monolayer germanium monosulfide/arsenic(01-12) interface by ML-r2SCAN+rVV10 => energy per unit area to separate the interface into unrelaxed slabs 0.40 J/m2
monoclinic Ni9Zn2O13 (C2/m, monoclinic) by ML-r2SCAN+U => plasma frequency ωp 1.40 eV
hexagonal boron nitride (0001)/cobalt aluminate (100) heterointerface, fit 2 by ML-r2SCAN+rVV10 with HSE06 band edges => VBO (BN − CoAl2O4) 1.18 eV
Zr3Ga2/6H-SiC(0001) contact by ML-r2SCAN with HSE06 band edges (remark: this method failed a lab check) => electron injection barrier 0.68 eV
trigonal Ce2RbCsSeS3 (P3m1, trigonal) by ML-r2SCAN+rVV10 => electron band mass 2.9 m_e
GaTa on amorphous ZrO2 by ML-r2SCAN meta-GGA (remark: a learned potential made the glass) => work per unit area to separate the interface without relaxation 1.29 J/m2
Sr0.5Pb0.5TiO3/PbSn0.25Ti0.75O3 on BiSc0.75In0.25O3(001) by an ML model of a dielectric-dependent hybrid with spin–orbit coupling (remark: this method failed a lab check) => VBO (Sr0.5Pb0.5TiO3 − PbSn0.25Ti0.75O3) 0.05 eV
monoclinic Ta2Co2O7 (C2/m, monoclinic), at 300 K by ML-r2SCAN+U => isotopically pure lattice thermal conductivity 2.16 W/(m·K)
Ni2ZnGa (P21), (201) surface by ML-r2SCAN meta-GGA => work function 4.72 eV
rhombohedral Fe2Mn7CaSi4B6 (R3m, rhombohedral) by ML-HSE06 hybrid DFT => estimated bandgap 0.00 eV
cubic CdCsH3 (Pm-3m, cubic) by ML-r2SCAN+rVV10 => effective hole mass 0.47 m_e
rhombohedral In3TeSe3 (R-3, rhombohedral) by ML-r2SCAN+rVV10 => plasma frequency ωp 2.35 eV